Within ML-r²SCAN+U+rVV10, Bi2NI8 (space group P2/c, #13) is found to have an elastic constant C11 of 17 GPa.

Within ML-r²SCAN+rVV10, the (100) surface of Sc5Bi4As (space group I4/m) is found to have a scalar surface stress ½ Tr f (positive if tensile) of 1.23 N/m.